Estimated by a model fitted to DFT

alpha-alumina (#167), nearest-neighbor $\mathrm{P_{Al}}$–$\mathrm{H_{i}}$ pair by ML-predicted HSE06 hybrid DFT → binding energy (positive if they attract) (Fermi level at mid-gap) 0.2 eV